Values estimated by a neural network for known or invented materials (not calculations).

ML-r2SCAN gives Ir₁₈Ga₃Zr₁₇Mg₂ (Immm) a cohesive energy with SOC of 6.42 eV per atom.
ML-r2SCAN predicts that PdRh₆Mn (P4/mmm) has a cohesive energy with SOC of 4.91 eV per atom.
ML-r2SCAN gives NaSb3O4Br2 (Amm2) a cohesive energy with SOC of 3.54 eV per atom.
ML-r2SCAN gives ReZr₈ (C2/m) a cohesive energy with SOC of 5.76 eV per atom.
ML-r2SCAN predicts that CaMg2In2 (I4/mmm) has a cohesive energy with SOC of 2.32 eV per atom.
ML-r2SCAN predicts that AgGa₃Sc₄ (P4/mmm) has a cohesive energy with SOC of 4.00 eV per atom.
ML-r2SCAN+rVV10 gives Ho3IrBr3 (I4132) a cohesive energy with SOC of 5.02 eV per atom.
ML-r2SCAN predicts that BiFe₂CsO₅ (Immm) has a cohesive energy with SOC of 4.39 eV per atom.